compound, method, remark, work of adhesion (at most twice the metal's surface energy) [J/m²]
Mg (0001)/rutile-type GeO2 (100) stack, ML-r2SCAN+rVV10, this method failed a lab check, 1.38
Au (111)/Al-terminated V2AlC (0001) stack, ML-r2SCAN+rVV10, this method failed a lab check, 2.46